Estimates for ideal, clean interfaces

{"formula": "NiB(111) (Cmcm)/YSi₂(101) (I4₁/amd) junction", "xc": "surrogate r²SCAN+rVV10", "ideal work of separation (W_sep) [J/m²]": 2.4}